Neural-network predictions (not simulated directly).

NaLiCe2S4 in Imma / ML-r2SCAN shifted to the HSE06 gap / photovoltaic efficiency limit of a 0.5 μm film from direct optical transitions 10.2 %